# Output of a DFT surrogate for real and hypothetical materials

Calculations on LaNd3YGe4 (P-1, no. 2) with ML-r2SCAN+rVV10 yield an elastic tensor component C13 of 41 GPa. With ML-r²SCAN, we obtain for Mg2Ir3Sb5 (Ibam, no. 72) an elastic tensor component C13 of 80 GPa. With ML-r²SCAN, we obtain for Zn2Bi2O7 (Imma, no. 74) an elastic tensor component C13 of 101 GPa. With ML-r2SCAN+rVV10, we obtain for NH4(HF)3F (R3c) an elastic tensor component C13 of 14 GPa. Calculations on La8GaTe5IrS (P2/m) with ML-r2SCAN+rVV10 yield an elastic tensor component C13 of 44 GPa. With ML-r²SCAN, we obtain for La2Ir2In3Sn (Pmm2) an elastic tensor component C13 of 66 GPa. With ML-r2SCAN+rVV10, we obtain for Al2AmCl8 (P2/c, no. 13) an elastic tensor component C13 of 8 GPa. Calculations on C16H28Co2Nb2O22P4 (P-1) with ML-r2SCAN+rVV10 yield an elastic tensor component C13 of 17 GPa. Calculations on SrW6Y4S4 (P1, no. 1) with ML-r²SCAN yield an elastic tensor component C13 of 68 GPa. With ML-r²SCAN, we obtain for Y5Co3Ni2Mo2C3 (P2/m, no. 10) an elastic tensor component C13 of 79 GPa. With ML-r²SCAN, we obtain for ZrRhGe2 (Immm) an elastic tensor component C13 of 115 GPa. With ML-r²SCAN, we obtain for Sc7Mg (Pmm2) an elastic tensor component C13 of 28 GPa. Calculations on Sr4In3Zn (Pmm2, no. 25) with ML-r²SCAN yield an elastic tensor component C13 of 19 GPa. With ML-r2SCAN+rVV10, we obtain for TiGe12H14Se2O8 (Aea2, no. 41) an elastic tensor component C13 of 11 GPa. With ML-r2SCAN+U, we obtain for CuFe2Mo3O12 (C2/m, no. 12) an elastic tensor component C13 of 46 GPa. With ML-r²SCAN, we obtain for VNi9Al2 (P4/mmm) an elastic tensor component C13 of 173 GPa. With ML-r²SCAN, we obtain for Ti2MoCu (P4/mmm, no. 123) an elastic tensor component C13 of 113 GPa. With ML-r²SCAN, we obtain for LaMg2PtSi (I4mm, no. 107) an elastic tensor component C13 of 62 GPa. Calculations on Sc2Cu2In (P312) with ML-r²SCAN yield an elastic tensor component C13 of 69 GPa. With ML-r²SCAN, we obtain for Mg10NbSiAg4 (Cm, no. 8) an elastic tensor component C13 of 37 GPa. With ML-r²SCAN, we obtain for Hf2Re2C3 (C2/m, no. 12) an elastic tensor component C13 of 171 GPa. Calculations on Zn2Cr16Cu11Pd2 (C2/m, no. 12) with ML-r2SCAN+rVV10 yield an elastic tensor component C13 of 68 GPa. With ML-r²SCAN, we obtain for Ir3Mo2 (P4/mmm) an elastic tensor component C13 of 214 GPa. With ML-r²SCAN, we obtain for Ba15Zn3Ag12Pd2Au6 (I-4m2, no. 119) an elastic tensor component C13 of 23 GPa. With ML-r2SCAN+rVV10, we obtain for Ce14H18N12NiO8 (P-1, no. 2) an elastic tensor component C13 of 45 GPa. Calculations on Mg3Sc3W2N9 (P-1) with ML-r²SCAN yield an elastic tensor component C13 of 81 GPa. Calculations on TlAg2S2 (I4/mmm, no. 139) with ML-r²SCAN yield an elastic tensor component C13 of 37 GPa. Calculations on Sr7Co(BO3)6 (P-1, no. 2) with ML-r²SCAN yield an elastic tensor component C13 of 56 GPa. With ML-r²SCAN, we obtain for Ti4Pt2CN (I4/mmm) an elastic tensor component C13 of 147 GPa. With ML-r²SCAN, we obtain for SrCuTi(PO4)3 (R3c, no. 161) an elastic tensor component C13 of 83 GPa. Calculations on SrLu2MgZrO7 (P-1, no. 2) with ML-r²SCAN yield an elastic tensor component C13 of 94 GPa. Calculations on CrSb2O6 (C2/c, no. 15) with ML-r²SCAN yield an elastic tensor component C13 of 55 GPa.